* Ra2N (R-3m): ML-r2SCAN+rVV10 elastic shear modulus 6 GPa
* Sr4Ca2Ge9As3Pt12 (R-3m): ML-r²SCAN elastic shear modulus 32 GPa